Machine-learning estimates, not calculations

1. 4H-carborundum, C interstitial adjacent to an interstitial vanadium atom: ML-predicted HSE06 binding energy of the complex (Cᵢ′ + vanadiumᵢ× ⇌ (Cᵢ–vanadiumᵢ)′, positive means attraction) 3.16 eV
2. InGaZnO4 in P2/m, Ga on Zn's site next to a vacancy of Ga, an ordered alloy: estimated HSE06 binding energy of the complex (E_F at midgap, positive means attraction) 0.78 eV
3. baddeleyite (zirconium(IV) oxide), Hf–Na defect pair (Hf_Zr–Na_Zr): ML-estimated HSE06 binding energy of the complex (E_F at the CBM, positive means attraction) 0.04 eV
4. germanium, Si–Te defect pair (Si_Ge–Te_Ge): ML-predicted HSE06 binding energy of the complex (Si_Ge× + Te_Ge•• ⇌ (Si_Ge–Te_Ge)••, positive means attraction) -0.08 eV
5. wurtzite AlN in P63mc, Cl on N's site next to Zr on Al's site: estimated HSE06 binding energy of the complex (neutral pair from neutral constituents, positive means attraction) 1.35 eV
6. ceria (ceric oxide), In–La defect pair (In_Ce–La_Ce): ML-estimated HSE06 binding energy of the complex (neutral pair from neutral constituents, positive means attraction) 0.95 eV
7. disilicon dinitride oxide in Cmc2₁, Be–Mo defect pair (Be_Si–Mo_Si): surrogate HSE06 binding energy of the complex (E_F at the CBM, positive means attraction) -1.48 eV
8. gallium monoarsenide, B–Fe defect pair (B_Ga–Feᵢ): estimated HSE06 binding energy of the complex (B_Ga× + Feᵢ× ⇌ (B_Ga–Feᵢ)×, positive means attraction) 0.12 eV
9. carbon in Fd3̄m, O–C defect pair (O_C–Cᵢ): ML-estimated HSE06 binding energy of the complex (O_C× + Cᵢ× ⇌ (O_C–Cᵢ)×, positive means attraction) 5.34 eV
10. zinc monoxide, Cd–Li defect pair (Cd_Zn–Liᵢ): ML-HSE06 binding energy of the complex (neutral pair from neutral constituents, positive means attraction) 0.11 eV
11. beta-trisilicon tetranitride, C–Mg defect pair (C_N–Mg_Si): ML-estimated HSE06 binding energy of the complex (E_F at midgap, positive means attraction) -1.16 eV
12. gallium mononitride, Y–vacancy defect pair (Y_Ga–Va_N): ML-estimated HSE06 binding energy of the complex (Y_Ga× + Va_N••• ⇌ (Y_Ga–Va_N)•••, positive means attraction) 0.42 eV